Read every value below as a machine-learned estimate of what the stated method would give, not as a calculation or measurement. Some random noise has been added.

Our ML-estimated HSE06 estimate of the Eb (> 0 is attractive) for neutral pair from neutral constituents for the Se_Ge-V_Ge associate in zinc-blende SiGe (#216, ordered alloy structure) is 2.6 eV.
If you need the relaxed interfacial work of separation for the Cu(001)/calcite-structured MgCO₃(101̄4) interface after the addition of F at a dose of 5.9e14 cm^-2 (remark: not checked against measurements), ML-estimated r2SCAN gives 0.7 J m⁻².
Checked the ML-estimated r2SCAN+rVV10 relaxed work of separation for Cd(0001)/Al-terminated 211 MAX-structured Ti₂AlN(0001) with 7.5 Cl atoms per square nanometre between film and substrate (remark: this method has passed no lab check, and failed one on pairs that react) and got 0.48 J m⁻².
Note that the ML-estimated HSE06 total cluster binding energy for a vacancy decorated with one P and two In on adjacent substitutional sites in silicon-I (remark: all defects neutral) is about 5.0 eV.
The table lists the ML-estimated r2SCAN best-site segregation energy (interface minus semiconductor interior) for Au₂Ga on Si(100) with Ga at a site normally held by Si at the interface (remark: an idealized interface) as -1.1 eV.
For a system consisting of an In atom occupying a Hf lattice site adjacent to a Sb atom occupying an O lattice site in zircon-type hafnium silicate, the ML-estimated HSE06 binding energy of the complex (isolated defects minus complex) for neutral pair from neutral constituents is 2.9 eV.
This section concerns the complex formed by a scandium interstitial defect and selenium at the oxygen position in monoclinic Ga2O3, whose binding energy (positive = bound) for neutral defects in ML-estimated HSE06 is -0.60 eV.
Our ML-estimated HSE06 estimate of the pairing energy (energy released on pairing) for neutral pair from neutral constituents for an oxygen–sulfur defect pair (O_i–S_i) in cubic yttria (Ia-3, cubic) is 1.6 eV.
This section concerns Al-site Hf next to Al-site Ta in alpha-Al2O3, whose pairing energy (neutral defects, positive = bound) in ML-estimated HSE06 is 0.40 eV.
Going by ML-estimated r2SCAN, the segregation energy (final minus initial energy as the dopant leaves the semiconductor interior for the best interface site) for In at a site normally held by Si at the interface of Er on Si(100) (remark: an idealized interface) should be -1.38 eV.
In the case of the (Sc_Si–Ru_Si) defect complex in zinc-blende Si0.5Ge0.5 (F-43m, cubic, ordered arrangement of the alloy atoms), the E_bind for neutral defects (positive = bound) from ML-estimated HSE06 is 0.4 eV.
In the case of the N_i defect at the interface between Al₂O₃ and Si₃Ge(001) (remark: an idealized interface; a learned potential made the glass), the interface segregation energy from ML-estimated r2SCAN is about -2.6 eV.
